Estimates, from a fitted model

Each compound, then its ML-estimated melting temperature T_m [K]
LuAlY2O6 | 2300
Cs2TeF6 | 790
Ba0.75Cd0.25F2 (barium cadmium fluoride) | 1400
CsZrSeN [Pnma] | 1500
Rb2BiBr5 (rubidium bismuth bromide) | 790
Os4Ge7 | 1700
La-Os compound La54Os17 | 1200
Ga1.11Si0.89Ti [Cmcm, orthorhombic] | 1600
GdNiSi | 1700
Cd2CaPrSbAs2 | 1400
GaHSe2 | 800
YbF5 (ytterbium fluoride) | 590
Ga-Mo compound Ga8Mo3 | 1400
MnPbIn2Se5 (manganese lead indium selenide) | 1100
AsCl5 | 250
Cs2GaCl5 (cesium gallium chloride) [Pnma, orthorhombic] | 700